Estimated by a model fitted to DFT

{"formula": "alpha-Al2O3", "sg": "R-3c", "case": "Ca on Al's site next to Sr on Al's site", "xc": "surrogate HSE06", "binding energy (positive if they attract) (Ca_Al(0) + Sr_Al(+1) → Ca_Al–Sr_Al(+1)) [eV]": 1}
{"formula": "gallium(III) arsenide", "case": "Se dopant on an As site neighboring a Sn dopant on a Ga site", "xc": "ML-predicted HSE06", "binding energy (positive if they attract) (Se_As(+1) + Sn_Ga(+1) → Se_As–Sn_Ga(+2)) [eV]": -0.48}
{"formula": "silicon carbide", "sg": "#186", "case": "diffusion of the Cl_Si-V_Si complex, 4H, q = +2", "xc": "surrogate r²SCAN", "migration barrier [eV]": 6.14}
{"formula": "rutile germanium oxide", "sg": "#136", "case": "Sn dopant on a Ge site neighboring an interstitial Co atom", "xc": "estimated HSE06", "binding energy (positive if they attract) (Sn_Ge(0) + Co_i(+2) → Sn_Ge–Co_i(+2)) [eV]": -0.03}
{"formula": "gallium(III) nitride", "case": "F dopant on a N site neighboring interstitial N", "xc": "surrogate HSE06", "binding energy (positive if they attract) (F_N(+2) + N_i(0) → F_N–N_i(+2)) [eV]": 0.75}
{"formula": "α-quartz silicon dioxide", "sg": "#154", "case": "C dopant on an O site neighboring a Ga dopant on an O site", "xc": "estimated HSE06", "binding energy (positive if they attract) (C_O(+2) + Ga_O(+1) → C_O–Ga_O(+3)) [eV]": 2.6}
{"formula": "titania", "sg": "#141", "case": "diffusion of the Ca_Ti-V_Ti complex, anatase, q = -6", "xc": "ML-estimated r²SCAN", "migration barrier [eV]": 2.16}
{"formula": "monoclinic ZrO2", "sg": "P21/c", "case": "Ba on Zr's site next to interstitial Cu", "xc": "ML-estimated HSE06", "binding energy (positive if they attract) (Ba_Zr(-2) + Cu_i(+2) → Ba_Zr–Cu_i(0)) [eV]": 1.02}
{"formula": "diamond-cubic Ge", "sg": "Fd-3m", "case": "P on Ge's site next to Te on Ge's site", "xc": "surrogate HSE06", "binding energy (positive if they attract) (Fermi level at mid-gap) [eV]": -0.41}
{"formula": "zinc(II) oxide", "case": "Ta dopant on a Zn site neighboring the O vacancy", "xc": "ML-HSE06", "binding energy (positive if they attract) (Ta_Zn(+2) + v_O(0) → Ta_Zn–v_O(+2)) [eV]": 0.05}
{"formula": "ZnTe", "sg": "F-43m", "case": "F on Te's site next to Si on Zn's site", "xc": "ML-estimated HSE06", "remark": "shallow levels aren't counted", "transition level above valence band (+3/+1) [eV]": 0.51}
{"formula": "zincblende Si0.5Ge0.5", "case": "Mg dopant on a Si site neighboring a P dopant on a Si site, an ordered alloy", "xc": "surrogate HSE06", "binding energy (positive if they attract) (Fermi level at the conduction band's bottom) [eV]": 0.67}
{"formula": "2H-molybdenum(IV) sulfide", "case": "Mn dopant on a Mo site neighboring a Re dopant on a Mo site", "xc": "ML-estimated HSE06", "binding energy (positive if they attract) (Mn_Mo(0) + Re_Mo(+1) → Mn_Mo–Re_Mo(+1)) [eV]": -0.02}
{"formula": "zinc-blende ZnS", "sg": "F-43m", "case": "Ge on Zn's site next to interstitial H", "xc": "ML-HSE06", "binding energy (positive if they attract) (Ge_Zn(+2) + H_i(+1) → Ge_Zn–H_i(+3)) [eV]": -0.87}
{"formula": "magnesia", "case": "Zr dopant on a Mg site neighboring the Mg vacancy", "xc": "ML-predicted HSE06", "binding energy (positive if they attract) (Zr_Mg(0) + v_Mg(-2) → Zr_Mg–v_Mg(-2)) [eV]": 0.35}
{"formula": "bixbyite indium sesquioxide", "sg": "#206", "case": "Nb dopant on an In site neighboring an interstitial F atom", "xc": "ML-estimated HSE06", "remark": "shallow levels aren't counted", "transition level above valence band (+2/+1) [eV]": 0.3}
{"formula": "indium(III) phosphide", "case": "K dopant on an In site neighboring a Ta dopant on an In site", "xc": "ML-HSE06", "remark": "shallow levels aren't counted", "transition level above valence band (+1/0) [eV]": 0.12}
{"formula": "cubic diamond (carbon)", "case": "P at a substitutional site neighboring Pd at a substitutional site", "xc": "surrogate HSE06", "binding energy (positive if they attract) (between neutral defects) [eV]": 3.12}
{"formula": "HfO2", "sg": "Pca21", "case": "Be on Hf's site next to interstitial vanadium (V, which isn't a vacancy)", "xc": "surrogate HSE06", "binding energy (positive if they attract) (between neutral defects) [eV]": 7.11}
{"formula": "cubic boron arsenide", "sg": "#216", "case": "S dopant on an As site neighboring an interstitial C atom", "xc": "estimated HSE06", "remark": "shallow levels aren't counted", "transition level above valence band (+1/-1) [eV]": 1.49}
{"formula": "monoclinic gallia", "case": "Hf dopant on a Ga site neighboring a Si dopant on an O site", "xc": "ML-estimated HSE06", "remark": "shallow levels aren't counted", "transition level above valence band (+3/+1) [eV]": 2.09}
{"formula": "CaF2", "sg": "Fm-3m", "case": "Ge migration by the interstitial mechanism, fluorite-type, charge +2", "xc": "ML-predicted r²SCAN", "migration barrier [eV]": 1.68}
{"formula": "metallic rhodium", "case": "interstitial He diffusion", "xc": "estimated r²SCAN", "migration barrier [eV]": 0.32}
{"formula": "IGZO", "sg": "#10", "case": "In vacancy neighboring an interstitial vanadium atom, an ordered alloy", "xc": "ML-HSE06", "binding energy (positive if they attract) (v_In(-1) + vanadium_i(+3) → v_In–vanadium_i(+2)) [eV]": 4.24}
{"formula": "rhombohedral lanthanum aluminum oxide", "case": "C dopant on an O site neighboring a Lu dopant on a La site", "xc": "estimated HSE06", "remark": "shallow levels aren't counted", "transition level above valence band (+2/0) [eV]": 2.74}
{"formula": "HfSiO4", "sg": "I41/amd", "case": "Na on Si's site next to Sn on Si's site", "xc": "estimated HSE06", "binding energy (positive if they attract) (Na_Si(-2) + Sn_Si(0) → Na_Si–Sn_Si(-2)) [eV]": 0.14}
{"formula": "BN", "sg": "F-43m", "case": "Li on B's site next to Sn on B's site", "xc": "ML-estimated HSE06", "remark": "shallow levels aren't counted", "transition level above valence band (+1/0) [eV]": 0.86}
{"formula": "ordered Hf0.5Zr0.5O2", "sg": "#7", "case": "As dopant on an O site neighboring a N dopant on an O site, an ordered alloy", "xc": "ML-HSE06", "binding energy (positive if they attract) (As_O(+3) + N_O(-1) → As_O–N_O(+2)) [eV]": 2.18}
{"formula": "tetragonal SrTiO3", "sg": "I4/mcm", "case": "Sc on Ti's site next to interstitial N", "xc": "ML-estimated HSE06", "binding energy (positive if they attract) (Sc_Ti(-1) + N_i(0) → Sc_Ti–N_i(-1)) [eV]": 0.03}
{"formula": "gallium(III) phosphide", "case": "interstitial Be diffusion, q = +2", "xc": "ML-estimated HSE06", "migration barrier [eV]": 0.77}
{"formula": "beta-Si3N4", "sg": "P63/m", "case": "P on N's site next to Ta on Si's site", "xc": "ML-predicted HSE06", "binding energy (positive if they attract) (P_N(0) + Ta_Si(+1) → P_N–Ta_Si(+1)) [eV]": 0.18}
{"formula": "2H-tungsten diselenide", "case": "Ge dopant on a W site neighboring a Ti dopant on a W site", "xc": "ML-predicted HSE06", "binding energy (positive if they attract) (Ge_W(0) + Ti_W(-1) → Ge_W–Ti_W(-1)) [eV]": 0.07}